Calculated results with some random noise added

At the approximate HSE06 level, the S-on-As substitution and the Ga monovacancy side by side in zinc-blende GaAs (remark: v_Ga can rearrange into a lower defect) shows a binding energy associated with S_As(+1) + v_Ga(-1) → S_As–v_Ga(0) of 1.54 eV. At the approximate HSE06 level, Si_La + V_La complex, q = -2 in La2O3 (hexagonal) (remark: The lowest form's or the saddle's largest moves, in the smaller cell and then in HSE06, add up to over 0.8 Å, so HSE06's value is less sure) shows a rate-limiting migration barrier (within the (0 0 1) plane) of 1.93 eV. According to approximate HSE06, the first-neighbour pair formed by an interstitial C atom and an extra F atom between lattice sites in 4H-SiC (remark: the host may rearrange around C_i–F_i(0)) has a ε(0/-1) above the valence band maximum of 3.06 eV. According to approximate r2SCAN, Ru migration by the vacancy mechanism in Nb (Im-3m) (bcc, on Nb's site, paired with a vacancy of Nb) has an energy barrier for diffusion (excluding formation) (in all three dimensions) of 2.37 eV. According to approximate HSE06, the B_Si-C_Si pair in α-quartz SiO2 (remark: the host may rearrange around B_Si–C_Si(+1)) has a +1/0 level below the conduction band minimum of 6.68 eV. According to approximate HSE06, a complex of beryllium in place of one gallium atom and carbon substituting for oxygen in β-Ga2O3 has a binding energy of the pair in charge state +3 of 2.18 eV. According to approximate HSE06, F at a site normally held by O and La occupying one Hf site side by side in HfZrO4 (Pc) (an ordered alloy) (remark: the host may rearrange around F_O–La_Hf(+2); the host may rearrange around La_Hf(+1)) has a binding energy of the +2 complex of 0.45 eV. According to approximate HSE06, an As_N substitution in wurtzite AlN (P63mc) (remark: As_N can rearrange into a lower defect) has a (+2/+1) level measured from the valence band maximum of 0.39 eV. At the approximate HSE06 level, a single N atom replacing S in the first coordination shell of the O-on-S substitution in 2H-MoS2 (P63/mmc) (remark: N_S–O_S(0) has its parts in two layers) shows a neutral-state association energy of -0.46 eV. According to approximate HSE06, a complex of F substituting for O and a Nb atom occupying a Hf site in monoclinic HfO2 (P21/c) has a E(+1/0) − E_VBM of 3.98 eV. At the approximate HSE06 level, a H_i interstitial in alpha-SnO (P4/nmm) (remark: at or just beyond a band edge in HSE06) shows a +1/-1 level relative to the VBM of 0.73 eV. According to approximate r2SCAN, Fe(i) [+3] in In2O3 (Ia-3) (bixbyite, unpaired electrons: 5) has a diffusion barrier (in all three dimensions) of 0.88 eV. According to approximate r2SCAN, the Ge interstitial in the +2 charge state in Si (diamond-cubic) (remark: In r2SCAN, at the highest saddle, a mostly empty level lies below the host's valence edge, so the defect may not quite hold this charge there) has a migration energy (in all three dimensions) of 1.11 eV. According to approximate HSE06, a vacant germanium site beside phosphorus on the germanium site in germanium has a complex binding energy, P_Ge(+1) + v_Ge(-1) → P_Ge–v_Ge(0) of 0.54 eV. According to approximate r2SCAN, the +2 state of the interstitial Pt atom in rutile TiO2 has a migration barrier (along [0 0 1]) of 0.73 eV. According to approximate HSE06, P on Si's site in hafnon, HfSiO4 (remark: some electrons of P_Si(-3) may be the host's own) has a thermodynamic charge transition level (-1/-3) from the valence band of 6.4 eV.